Throughout this document, values are a machine-learned model's estimates of what the named functional would produce, not calculations or measurements. Some random noise has been added.

Result for a complex of the Ag interstitial and the In_Al substitutional defect at nearest-neighbour separation in Al2O3 (C2/m) (remark: all defects neutral), estimated HSE06 level, defect-defect binding energy: 1.3 eV.
Note on substitutional Br on the O site as a nearest neighbour of As on the O sublattice in β-Ga2O3 (remark: all defects neutral): pair binding energy with estimated HSE06 is 0.8 eV.
The estimated HSE06 data give the association energy (energy released on pairing, with all species neutral) for the nearest-neighbour pair of an interstitial C atom and interstitial Co in zinc-blende InP as 2.41 eV.
For the neutral binding energy (referenced to the two isolated neutral defects, positive if pairing is favoured) for In2O3 containing a single N atom replacing O and a single Sc interstitial as nearest neighbours, the estimated HSE06 value is 3.2 eV.
In the estimated HSE06 description of the S_O substitutional defect paired with interstitial Mn at nearest-neighbour distance in rutile TiO2, the neutral-state binding energy is 0.2 eV.
The value we adopt for the estimated HSE06 complex binding energy (sum of the two neutral formation energies minus that of the neutral pair) of a single Zr vacancy directly beside Ag at a site normally held by Zr in ZrO2 is 0.8 eV.
For reference, the estimated HSE06 complex binding energy (sum of the two neutral formation energies minus that of the neutral pair) for a vacancy left by a missing Mo atom and Na substituting for Mo side by side in monolayer MoS2 is 0.89 eV.
According to estimated HSE06, the association energy (energy released on pairing, with all species neutral) for the Ru_Mo substitutional defect and Ru substituting for Mo in adjacent positions in the monolayer MoS2 lattice equals about 1.3 eV.
What does estimated HSE06 give for the binding energy (separated minus paired, all defects neutral) of a pair of adjacent defects in monoclinic ZrO2 comprising Cl at a site normally held by O and C occupying one O site? 3.17 eV.
